Surrogate-model predictions

Q: What does ML-predicted r²SCAN+rVV10 give for a film of Fm-3m PtIn₂(110) on I4/mmm Nd₂O₂Te(103) (remark: this method failed a lab check: work of separation)?
A: The work of separation is 0.82 J/m².

Q: What does ML-predicted r²SCAN+rVV10 give for a film of I4/mmm ZrH₂(101) on P4/mbm Ta₃B₂(100)?
A: The work of separation is 3.68 J/m².

Task: estimate the ML-predicted r²SCAN+rVV10 result for Pm-3m Sc3InN(111) on Pmc21 AlInN2(010) [wurtzite (10-10)] (remark: this method failed a lab check: work of separation).
Answer: work of separation 3.27 J/m²

Q: What does ML-predicted r²SCAN+rVV10 give for a film of P6₃/mmc Tm(10-11) on Pm-3m CsBr(100) (remark: this method failed a lab check: work of separation)?
A: The work of separation is 0.62 J/m².

Q: What does ML-predicted r²SCAN+rVV10 give for a film of I4/mmm NbGa₃(001) on Fm-3m TbTe(100)?
A: The work of separation is 1.58 J/m².

Q: What does ML-predicted r²SCAN+rVV10 give for a film of P2₁/m ZrTe₃(001) on I4₁md NbAs(001)?
A: The work of separation is 2.5 J/m².

Task: estimate the ML-predicted r²SCAN+rVV10 result for Fm-3m ScAs(100) on Fm-3m Al(100).
Answer: work of separation 1.27 J/m²

Task: estimate the ML-predicted r²SCAN+rVV10 result for P4/mmm FeNi(001) on Fd-3m YNi2(111).
Answer: work of separation 3.11 J/m²

Q: What does ML-predicted r²SCAN+rVV10 give for Pm-3n V3Si(100) on Pm-3m Ti3InN(100)?
A: The work of separation is 3.68 J/m².

Q: What does ML-predicted r²SCAN+rVV10 give for I4/mcm Mo5Ge3(110) on Fm-3m Ca(111)?
A: The work of separation is 2.31 J/m².

Task: estimate the ML-predicted r²SCAN+rVV10 result for a film of Fm-3m NbC(100) on P-62m TaN(11-20).
Answer: work of separation 1.28 J/m²

Q: What does ML-predicted r²SCAN+rVV10 give for a film of Fm-3m NaCl(100) on P4₂/nmc ZrO₂(001)?
A: The work of separation is 0.31 J/m².

Q: What does ML-predicted r²SCAN+rVV10 give for a film of I4/mmm TiH₂(101) on P-3m1 CaMg₂N₂(10-11) (remark: this method failed a lab check: work of separation)?
A: The work of separation is 1.04 J/m².

Task: estimate the ML-predicted r²SCAN+rVV10 result for a film of Fd-3m Bi₂Ir₂O₇(111) on Immm Rb₂PtS₂(011) (remark: this method failed a lab check: work of separation).
Answer: work of separation 0.8 J/m²

Task: estimate the ML-predicted r²SCAN+rVV10 result for a film of P6₃/mmc Tc(10-10) on Fd-3m Ge(100) (remark: this method failed a lab check: work of separation).
Answer: work of separation 3.03 J/m²

Q: What does ML-predicted r²SCAN+rVV10 give for a film of I4/mmm NbPd₃(101) on Fm-3m HfN(100)?
A: The work of separation is 2.73 J/m².